- glassy Si₀.₈Se₀.₂ (ρ = 2.261 g/cm³): ML-r2SCAN meta-GGA (remark: a learned potential made the glass) static dielectric constant 14
- glassy In₀.₅₈W₀.₁₈P₀.₁₇Sn₀.₀₇O₁.₉₇₅: ML-r2SCAN meta-GGA (remark: a learned potential made the glass) static dielectric constant 13
- glassy Te₀.₉W₀.₁O₂.₁: ML-r2SCAN meta-GGA (remark: a learned potential made the glass) static dielectric constant 25
- amorphous Si64Ca36 oxide: ML-r2SCAN meta-GGA (remark: a learned potential made the glass) static dielectric constant 7.2
- glassy Sn₀.₄₇In₀.₃₉Zn₀.₁₄O₁.₆₆₅: ML-r2SCAN meta-GGA (remark: a learned potential made the glass) static dielectric constant 15
- glassy Si₀.₈₅La₀.₁₅OxNy (N/(N+O) = 0.95): ML-r2SCAN meta-GGA (remark: a learned potential made the glass) static dielectric constant 12
- glassy Zn₀.₇₂In₀.₁₉Al₀.₀₉O₁.₁₄: ML-r2SCAN meta-GGA (remark: a learned potential made the glass) static dielectric constant 13
- glassy Nb₀.₆₆Ge₀.₁₉W₀.₀₉In₀.₀₆O₂.₃₉: ML-r2SCAN meta-GGA (remark: a learned potential made the glass) static dielectric constant 16